Properties predicted by machine learning for possibly hypothetical materials:

With an ML model of a dielectric-dependent hybrid+SOC, we obtain for SrSn0.25Ti0.75O3/Ba0.5Sr0.5TiO3 on Ba0.5Sr0.5TiO3(001) (remark: this method failed a lab check) an E_v(first layer) - E_v(second layer) of -0.3 eV.
With an ML model of a dielectric-dependent hybrid+SOC, we obtain for Ba0.5Pb0.5SnO3/BaSnO3, pseudomorphic on LaAl0.5Y0.5O3(001) (remark: this method failed a lab check) an E_v(first layer) - E_v(second layer) of 0.6 eV.
With an ML model of a dielectric-dependent hybrid+SOC, we obtain for Sr0.5Pb0.5Zr0.75Hf0.25O3/Sr0.5Pb0.5HfO3, pseudomorphic on BaSnO3(001) (remark: this method failed a lab check) an E_v(first layer) - E_v(second layer) of 0.1 eV.
With an ML model of a dielectric-dependent hybrid+SOC, we obtain for β-Al0.75In0.5Ga0.75O3/β-Al0.25Ga1.75O3, pseudomorphic on β-In0.25Ga1.75O3(001) (remark: this method failed a lab check) an E_v(first layer) - E_v(second layer) of 0.0 eV.
Calculations on LaAl0.75Ga0.25O3/KNbO3 on CaTiO3(001) with an ML model of a dielectric-dependent hybrid+SOC (remark: this method failed a lab check) yield an E_v(first layer) - E_v(second layer) of 0.0 eV.
Calculations on La0.5Y0.5ScO3/KTa0.5Nb0.5O3, pseudomorphic on SrZr0.5Hf0.5O3(001) with an ML model of a dielectric-dependent hybrid+SOC (remark: this method failed a lab check) yield an E_v(first layer) - E_v(second layer) of -0.3 eV.
Calculations on β-AlGaO3/β-Al1.5Ga0.5O3 on β-Al1.25In0.25Ga0.5O3(−201) with an ML model of a dielectric-dependent hybrid+SOC (remark: this method failed a lab check) yield an E_v(first layer) - E_v(second layer) of 0.2 eV.
Calculations on NaNbO3/LaAl0.5Sc0.5O3, pseudomorphic on Ba0.5Pb0.5Zr0.5Sn0.5O3(001) with an ML model of a dielectric-dependent hybrid+SOC (remark: this method failed a lab check) yield an E_v(first layer) - E_v(second layer) of 0.4 eV.
With an ML model of a dielectric-dependent hybrid+SOC, we obtain for Ca0.5Pb0.5Hf0.5Ti0.5O3/La0.5Y0.5ScO3 on Ba0.5Pb0.5TiO3(001) (remark: this method failed a lab check) an E_v(first layer) - E_v(second layer) of 1.2 eV.
Calculations on LaAl0.75Lu0.25O3/LaSc0.75Y0.25O3, pseudomorphic on SrTiO3(001) with an ML model of a dielectric-dependent hybrid+SOC (remark: this method failed a lab check) yield an E_v(first layer) - E_v(second layer) of 0.1 eV.
With an ML model of a dielectric-dependent hybrid+SOC, we obtain for LaYO3/PbZrO3, pseudomorphic on PbZr0.75Sn0.25O3(001) (remark: this method failed a lab check) an E_v(first layer) - E_v(second layer) of -0.8 eV.
With an ML model of a dielectric-dependent hybrid+SOC, we obtain for β-Al0.5In0.25Ga1.25O3/β-Al1.5Ga0.5O3, pseudomorphic on β-Ga2O3(001) (remark: this method failed a lab check) an E_v(first layer) - E_v(second layer) of 0.3 eV.
Calculations on KTaO3/BaSnO3, pseudomorphic on Ba0.5Pb0.5HfO3(001) with an ML model of a dielectric-dependent hybrid+SOC (remark: this method failed a lab check) yield an E_v(first layer) - E_v(second layer) of 0.5 eV.
Calculations on CaZr0.25Hf0.75O3/YScO3, pseudomorphic on YScO3(001) with an ML model of a dielectric-dependent hybrid+SOC (remark: this method failed a lab check) yield an E_v(first layer) - E_v(second layer) of -0.6 eV.
With an ML model of a dielectric-dependent hybrid+SOC, we obtain for LaAl0.75Sc0.25O3/Ba0.5Pb0.5Hf0.75Ti0.25O3, pseudomorphic on YLuO3(001) (remark: this method failed a lab check) an E_v(first layer) - E_v(second layer) of -0.5 eV.
Calculations on BiGaO3/YLuO3, pseudomorphic on BaSnO3(001) with an ML model of a dielectric-dependent hybrid+SOC (remark: this method failed a lab check) yield an E_v(first layer) - E_v(second layer) of 0.5 eV.